Surrogate-model predictions for possibly hypothetical materials (not simulated directly).

SnGa₂CdN₄ [Pc, #7]
functional: ML-r2SCAN
electronic part of the relative permittivity at the r²SCAN level: 6.74

Cu2PtO3 [Pmmn]
functional: ML-r²SCAN+U+rVV10
remark: without LO-TO splitting
highest Γ-point phonon frequency: 652 cm-1

U₃Ga₂S₁₂ [P-1, #2]
functional: ML-HSE06
estimated E_gap: 1.74 eV

amorphous Sb46Al35La19 oxynitride with 37% N
functional: ML-r2SCAN
remark: a learned potential made the glass
static relative permittivity: 19.1

amorphous La0.5Sm0.5O1.09N0.27 on 4H-SiC
functional: ML-r²SCAN with hybrid band edges
remark: a learned potential made the glass; this method failed a lab check; 4f levels left out
ΔEc (La₀.₅Sm₀.₅O₁.₀₉N₀.₂₇ relative to 4H-SiC): -0.26 eV

rhodium diselenide (RhSe₂) [Pnma, #62], (011) slab
functional: ML-r2SCAN
specific surface energy: 0.61 J/m^2

RhPb–β-Ga₂O₃(001) interface
functional: ML-r2SCAN
interfacial energy σ: 1.34 J/m^2

Y5Si3 on SiGe(001)
functional: ML-r2SCAN
interfacial energy σ: 0.11 J/m^2

BiScTe3 [R3m]
functional: ML-r²SCAN+rVV10
electron band mass: 1.03 m₀

Ir₂Rh₂Ni (112) [Immm, #71]
functional: an ML model of the study of adsorption in HSE06 (starting from r²SCAN's structures)
hybrid-DFT (HSE06) adsorption energy for *H: -0.68 eV

GaCu₂Hf₂ (100) [P4/mbm, #127]
functional: ML-PBEsol
work function: 4.13 eV

NaTaO3/SrZr0.5Hf0.5O3 on AgSbO3(001)
functional: an ML model of a dielectric-dependent hybrid + spin-orbit coupling
remark: this method failed a lab check
conduction band offset ΔEc (positive if lower in NaTaO₃): 1.64 eV